# Estimates from a network trained on simulations for materials that may not exist (not simulated directly)

With ML-r2SCAN+rVV10, we obtain for BaSrTh5SnSb5 (P-4m2) an interband ε2 (1.25 eV) of 9.
Calculations on SrW6Al6 (Immm) with ML-DFT-r2SCAN yield an interband ε2 (1.25 eV) of 31.
Calculations on Sr2Au3Al4Sn (P-4m2) with ML-DFT-r2SCAN yield an interband ε2 (1.25 eV) of 21.
Calculations on LaPd4B (P6/mmm) with ML-DFT-r2SCAN yield an interband ε2 (1.25 eV) of 27.
Calculations on CePtGe (Pmmn) with ML-DFT-r2SCAN yield an interband ε2 (1.25 eV) of 25.
With ML-DFT-r2SCAN, we obtain for LaY2Ni4Sb5 (C2/m) an interband ε2 (1.25 eV) of 21.
With ML-DFT-r2SCAN, we obtain for La3AgC (R-3c) an interband ε2 (1.25 eV) of 18.
Calculations on V2MoAu (P4/mmm) with ML-DFT-r2SCAN yield an interband ε2 (1.25 eV) of 43.